# Approximate values from a learned model for real and hypothetical materials

formula, symmetry, case, functional, remark, result
K₄Mg₄TeSe₉, P1, -, ML-r2SCAN, -, electronic contribution to the dielectric constant from r2SCAN 4.86
amorphous Y56Si44 oxynitride with 11% N, -, -, ML-r2SCAN+rVV10, a learned potential made the glass, ρ 4.18 g/cm3
KAg₅F₆, C2/m, -, ML-r2SCAN, -, heat of formation -1.43 eV atom⁻¹
Sc2Sb on diamond(110), -, -, ML-r2SCAN, -, interfacial energy γ 3.01 J/m^2
Tb contact on Ga₂AsSb(110), -, -, ML-r2SCAN, -, interfacial energy γ -3.15 J/m^2
Co₄Al₂O₉, P3̄c1, -, ML-HSE06, -, estimated band gap 3.81 eV
"Cd₃Hf on top of Al₂O₃, with 7 O/nm² at the interface", -, -, ML-r2SCAN, a learned potential made the glass, unrelaxed W_sep 3.06 J/m^2
Hf₃₁.₃Ca₃.₁O₆₅.₆ glass, -, -, ML-r2SCAN+rVV10, a learned potential made the glass, E_form -3.72 eV atom⁻¹
Sc₃HfN₃, I4̄3m, -, ML-r2SCAN, -, bulk modulus B 174 GPa
Sc₃GeTe₂, Immm, (103)-oriented surface, ML-RPBE, -, ΔE_H (RPBE) 0.16 eV
FeTe₂ (iron ditelluride), Pnnm, "N substituting for Te (N_Te), Δμ at the growth limit of lowest defect ΔHf", ML-r2SCAN with HSE06 band edges, further charges may be stable, formation energy (EF = Eg/2) 4.48 eV
Ca2Y2O5, R-3m, -, ML-r2SCAN, without LO-TO splitting, highest phonon wavenumber at q = 0 (without LO–TO splitting) 584 1/cm
Sc₃CoC₄ contact on GaSb(001), -, -, ML-r2SCAN, -, interfacial energy γ 0.11 J/m^2
"cubic TbNiSb(110) grown on cubic Y₂C₃(110), coincidence cell 2", -, -, ML-r2SCAN+rVV10, this method failed a lab check, work of separation 2.05 J/m^2
WSi₂(110)–1L-GaS interface, -, -, ML-r2SCAN+rVV10, -, unrelaxed work of adhesion 0.63 J/m^2
Al₁₈.₈Si₁₁.₇Y₇.₂O₆₂.₃ glass, -, -, ML-HSE06, a learned potential made the glass, estimated bandgap with tail states 5.57 eV
CaCuAl₆, P4/mmm, -, ML-r2SCAN, -, bulk modulus B 75 GPa
Ti₃C₂Cl₂–1L-PtS₂ interface, -, -, ML-r2SCAN+rVV10, -, unrelaxed work of adhesion 0.23 J/m^2
monolayer WSSe (S side down) on HfTe2, -, -, ML-r2SCAN+rVV10 with HSE06 band edges, this method failed a lab check, barrier height ΦBn 0.84 eV
"hexagonal GaN(101̄0)/cubic Li₂O(111) heterostructure, coincidence cell 2", -, -, ML-r2SCAN+rVV10 with HSE06 band edges, -, valence band step from Li₂O to GaN 0.92 eV
bilayer GaCuP2Se6, -, -, ML-r2SCAN+rVV10, this method failed a lab check, work of separation 0.279 J/m^2
Al₄SiO₈, C2/m, "neutral missing O atom (V_O), O-rich chemical potentials", ML-r2SCAN, -, defect formation energy 6.66 eV
Sn₁₅.₃Hf₁₃.₅Zn₆.₈O₆₄.₄ glass, -, -, ML-r2SCAN, a learned potential made the glass, εs 16.2
Au₃Cu contact on AlGaSb₂(110), -, -, ML-r2SCAN with HSE06 band edges, this method failed a lab check, barrier height ΦBn 0.53 eV
Al₀.₁₂₅Ga₀.₈₇₅As–In₀.₁₂₅Al₀.₈₁₂₅Ga₀.₀₆₂₅P heterointerface on a (110) GaAs substrate, -, -, ML-HSE06 with spin–orbit coupling, this method failed a lab check, conduction band step from Al₀.₁₂₅Ga₀.₈₇₅As to In₀.₁₂₅Al₀.₈₁₂₅Ga₀.₀₆₂₅P -0.13 eV
Ti₄Br₇ClF₈, I4/m, -, ML-r2SCAN+U+rVV10, -, average electron effective mass 7.9 m₀
InAs–GaAs heterointerface on a (001) In₀.₃₇₅Al₀.₆₂₅As substrate, -, -, ML-HSE06 with spin–orbit coupling, this method failed a lab check, valence band step from GaAs to InAs 0.09 eV
BaSrMn₂Ge₂N₄, I4̄m2, "neutral missing N atom (V_N), N-rich chemical potentials", ML-r2SCAN, -, defect formation energy 1.47 eV
TlAg₂InS₄, I4̄, -, ML-HSE06 with spin-orbit coupling where it matters, -, average electron effective mass 0.121 m₀
Ba₂InNbO₆ (barium indium niobate), P2₁, -, ML-r2SCAN, -, εs 29.4
KNbO₃–SrSn₀.₅Ti₀.₅O₃ heterointerface on a (001) Ba₀.₅Sr₀.₅HfO₃ substrate, -, -, an ML model of a dielectric-dependent hybrid with spin–orbit coupling, this method failed a lab check, conduction band step from KNbO₃ to SrSn₀.₅Ti₀.₅O₃ 1.61 eV
largely disordered Zr3Os on amorphous ZrO2, -, -, ML-r2SCAN, a learned potential made the glass, unrelaxed W_sep 4.36 J/m^2